# Estimates from a network trained on simulations (not simulated directly)

Task: estimate the ML-r2SCAN meta-GGA result for RaSm2O4 (No. 62).
Answer: maximum ω_LO(Γ) 560 cm^-1

Q: What does ML-r2SCAN meta-GGA give for LiSi9Sn4PO29 (No. 62)?
A: The maximum ω_LO(Γ) is 1267 cm^-1.